formula & symmetry & case & functional & remark & result \\
\hline
C$_{6}$H$_{8}$ClNO & C2 & - & ML-DFT (r2SCAN) & - & average linear thermal expansivity at room temperature 23.0 ppm/°C \\
In$_{0.125}$Al$_{0.3125}$Ga$_{0.5625}$N–AlGaN (Al content 31.25%) heterointerface, strained to In$_{0.1875}$Ga$_{0.8125}$N (10−10) & - & - & ML-HSE06 + SOC & this method failed a lab check & valence band offset of In$_{0.125}$Al$_{0.3125}$Ga$_{0.5625}$N with respect to Al$_{0.3125}$Ga$_{0.6875}$N 0.03 eV \\
Er2NpNi12As9 & I-4m2 & - & ML-DFT (r2SCAN) & - & B$_{0}$ 142 GPa \\
Ga$_{4}$O$_{8}$Ti(131) surface & C2/m & from the bulk band edges & ML-DFT (r2SCAN) & - & IP 7.82 eV \\